Estimates from a network trained on simulations for materials that may not exist

[ML-r2SCAN] AuSb3 (Cmmm), (311) surface: work function = 4.4 eV
[ML-r2SCAN+rVV10] orthorhombic Ba3Pd2P3 (1 0 0) (Cmcm): work function = 3.0 eV
[ML-r2SCAN+rVV10] tetragonal KPt4Sn2 (1 0 0) (P42/mnm): work function = 3.0 eV
[ML-r2SCAN] rhombohedral HfSc2Nb4Mo (11-26) (R-3m): work function = 3.5 eV
[ML-r2SCAN] Mg6Co5 (Immm), (001) surface: work function = 3.5 eV
[ML-r2SCAN] rhombohedral Hf2V3Si (0001) (R-3m): work function = 3.6 eV
[ML-PBEsol] tetragonal CaAu2Co2 (0 0 1) (I4/mmm): work function = 3.7 eV
[ML-r2SCAN] orthorhombic Mg5Rb4 (2 0 1) (Cmce): work function = 2.3 eV